Machine-learning estimates, not calculations

Co2FeAl(110) deposited on Co3O4(110); ML-predicted r²SCAN+rVV10 (remark: this method failed a lab check: work of separation); work of separation: 2.5 J/m²
Sb2Se3(100) deposited on NaErS2(10-14); ML-predicted r²SCAN+rVV10; work of separation: 0.3 J/m²
Mo3Ge(111) deposited on Cu(100); ML-predicted r²SCAN+rVV10; work of separation: 3.5 J/m²
Na(110)/C54-structured TiSi2(010); ML-predicted r²SCAN+rVV10 (remark: this method has passed no lab check, and failed one on pairs that react); work of separation: 1.2 J/m²
TaNi2(110) deposited on ZrSi(010); ML-predicted r²SCAN+rVV10; work of separation: 3.8 J/m²
F-43m NiMnSb(111) on P-3m1 MgO2H2(0001); ML-predicted r²SCAN+rVV10 (remark: this method failed a lab check: work of separation); work of separation: 0.7 J/m²
Pd2Si(10-10) deposited on LuVO4(100); ML-predicted r²SCAN+rVV10 (remark: this method failed a lab check: work of separation); work of separation: 0.9 J/m²
In(001) deposited on BP(110); ML-predicted r²SCAN+rVV10 (remark: this method failed a lab check: work of separation); work of separation: 1.3 J/m²
HoHg(100) deposited on Mg(0001); ML-predicted r²SCAN+rVV10; work of separation: 1.7 J/m²
Na(100) deposited on hexagonal BN(0001); ML-predicted r²SCAN+rVV10 (remark: this method failed a lab check: work of separation); work of separation: 0.2 J/m²
HoS(100) deposited on MgCN2(11-20); ML-predicted r²SCAN+rVV10 (remark: this method failed a lab check: work of separation); work of separation: 0.8 J/m²
Bi(01-12) deposited on MoB2(01-12); ML-predicted r²SCAN+rVV10; work of separation: 2.1 J/m²
Au(100) deposited on β-W(111); ML-predicted r²SCAN+rVV10; work of separation: 4.3 J/m²
RbTbS2(10-14) deposited on TbVO4(100); ML-predicted r²SCAN+rVV10; work of separation: 0.6 J/m²
Cu2CdSnTe4(101) deposited on KF(100); ML-predicted r²SCAN+rVV10; work of separation: 0.2 J/m²
Pm-3m ThRh3(111) on Pm-3n V3Ge(111); ML-predicted r²SCAN+rVV10; work of separation: 4.3 J/m²
AuSn(10-10) deposited on Fe2B(101); ML-predicted r²SCAN+rVV10; work of separation: 2.4 J/m²
Ba(110) on Mg-ended KMgF3(001) (cubic perovskite structure); ML-predicted r²SCAN+rVV10 (remark: this method failed a lab check: a work of adhesion's change between two substrates); work of separation: 0.5 J/m²
SrS(100) deposited on cubic PbTiO3(110); ML-predicted r²SCAN+rVV10; work of separation: 0.9 J/m²
FeSi2(201) deposited on ScVO4(110); ML-predicted r²SCAN+rVV10; work of separation: 1.1 J/m²
Fm-3m SrPo(100) on R-3m LiCoO2(0001); ML-predicted r²SCAN+rVV10; work of separation: 0.9 J/m²
TbZn(110) deposited on ZnGeAs2(110); ML-predicted r²SCAN+rVV10 (remark: this method failed a lab check: work of separation); work of separation: 1.9 J/m²
P-6m2 WC(10-10) on Fddd RuGa2(111); ML-predicted r²SCAN+rVV10 (remark: this method failed a lab check: work of separation); work of separation: 2.7 J/m²
P63/mmc AuSn(10-11) on Fm-3m TbAs(100); ML-predicted r²SCAN+rVV10; work of separation: 1.2 J/m²